# Approximate values from a learned model

Formula & Theory & Interface energy E_int [J/m^2] \\
\hline
Pt₅Ga₃/Si (111) interface & ML-r²SCAN & -0.35 \\